A fitted model's guesses for materials that may not exist (not first-principles results)

crystal; space group; method; result
Mn2Fe3Tc(AsO4)6; R3, #146; ML-r2SCAN+U; Poisson's ratio (μ) 0.328
Ge4Pd3Rh3Au; P4/mmm, #123; ML-r2SCAN; estimated Eg (with SOC) 0.00 eV